Calculated results with some random noise added

Task: estimate the approximate HSE06 result for an O vacancy beside a Si atom occupying an Al site in α-Al2O3 (R-3c) (remark: Si_Al–v_O can rearrange into a lower defect).
Answer: distance of the +2/+1 level below the conduction band 4.41 eV

Q: What does approximate HSE06 give for the F_O substitutional defect next to one S atom in place of a host O atom in monoclinic HfO2 (P21/c) (remark: F_O–S_O(+5) may not be converged; a level of F_O–S_O may be missing)?
A: The +5/+3 level below the conduction band minimum is 4.12 eV.

Q: What does approximate HSE06 give for La on the Hf sublattice next to C at a site normally held by O in HfZrO4 (Pc) (an ordered alloy)?
A: The E_C − ε(+1/-1) is 2.06 eV.

Task: estimate the approximate HSE06 result for a complex of a gallium atom occupying a zirconium site and germanium on the zirconium site in monoclinic ZrO2 (remark: the host may rearrange around Ga_Zr–Ge_Zr(+1); the host may rearrange around Ga_Zr–Ge_Zr(+2)).
Answer: depth of the +2/+1 level below the CBM 5.31 eV